Calculated results with some random noise added

Task: estimate the approximate HSE result for the sulfur-zirconium pair (S$_\text{O}$–Zr$_\text{Hf}$) in monoclinic hafnium dioxide.
Answer: transition level above valence band (0/-1) 5.3 eV